Machine-learning estimates, not calculations

Q: What does ML-estimated HSE06 give for a complex of substitutional N on the C sublattice and an extra, interstitial Fe atom in 4H-SiC (P63mc)?
A: The complex binding energy, N_C(+1) + Fe_i(0) + e⁻ → N_C–Fe_i(0) is 0.32 eV.